Ti2Zn (I4/mcm), (211) surface / ML-DFT-LDA / workfunction 4.3 eV